Estimates from a network trained on simulations for known or invented materials (not simulated directly):

Calculations on the ScBS$_{3}$(0001) surface [No. 148] with ML-r2SCAN+rVV10 yield a γ$_{surf}$ of 0.1 J/m^2.